Surrogate-model predictions

CoAl(110) on ReB2(10−10) (rhenium diboride type) was studied in ML-estimated r2SCAN+rVV10 (remark: this method has passed no lab check, and failed one on pairs that react), where its W_sep equals 4.48 J m-2.
Within ML-estimated r2SCAN+rVV10, ZnSiAs2(110) (I-42d) covered by CuInS2(110) (I-42d) is found to have a W_sep of 1.51 J m-2.